Estimated by a model fitted to DFT

Within ML-r²SCAN+rVV10, a cubic Fe3Si(110)/orthorhombic PrScO3(001) junction (remark: this method failed a lab check: work of separation) is found to have a work of separation of 1.9 J/m². Within ML-r²SCAN+rVV10, La(001) on WSi2(101) (molybdenum disilicide structure) (remark: this method has passed no lab check, and failed one on pairs that react) is found to have a work of separation of 2.98 J/m². a hexagonal TaSi2(10-10)/rhombohedral Ti5Al2C3(0001) junction was studied in ML-r²SCAN+rVV10, where its work of separation equals 4.1 J/m². a tetragonal HfSiO4(101)/orthorhombic PtO2(100) junction was studied in ML-r²SCAN+rVV10, where its work of separation equals 1.72 J/m². a hexagonal Ti3SiC2(0001)/cubic RuAl(100) junction was studied in ML-r²SCAN+rVV10, where its work of separation equals 7.21 J/m². a hexagonal Nb4AlC3(0001)/cubic TaC(100) junction was studied in ML-r²SCAN+rVV10, where its work of separation equals 3.58 J/m². Fm-3m Al(100) on R-3m MgAl2Se4(0001) was studied in ML-r²SCAN+rVV10 (remark: this method failed a lab check: work of separation), where its work of separation equals 0.25 J/m². Within ML-r²SCAN+rVV10, a cubic VFeSb(110)/cubic CaO(100) junction is found to have a work of separation of 0.8 J/m². a cubic TiTc(111)/rhombohedral ZnTiO3(0001) junction was studied in ML-r²SCAN+rVV10 (remark: this method failed a lab check: work of separation), where its work of separation equals 2.56 J/m². a cubic SrPd2(111)/cubic Pt(100) junction was studied in ML-r²SCAN+rVV10, where its work of separation equals 3.1 J/m². Within ML-r²SCAN+rVV10, a cubic ZrC(100)/monoclinic In2Si2O7(010) junction (remark: this method failed a lab check: work of separation) is found to have a work of separation of 1.61 J/m². a cubic YH2(110)/trigonal Ba3MgNb2O9(11-20) junction was studied in ML-r²SCAN+rVV10 (remark: this method failed a lab check: work of separation), where its work of separation equals 1.54 J/m². a cubic Nb(100)/tetragonal SnO2(110) junction was studied in ML-r²SCAN+rVV10 (remark: this method failed a lab check: work of separation), where its work of separation equals 3.5 J/m². Within ML-r²SCAN+rVV10, Fm-3m Ni(110) on P63/mmc CuS(0001) is found to have a work of separation of 2.87 J/m². a tetragonal Co2B(110)/trigonal Ni2In3(10-10) junction was studied in ML-r²SCAN+rVV10, where its work of separation equals 3.25 J/m². Within ML-r²SCAN+rVV10, P4/nmm BaHBr(001) on P-6m2 GaSe(0001) is found to have a work of separation of 0.21 J/m².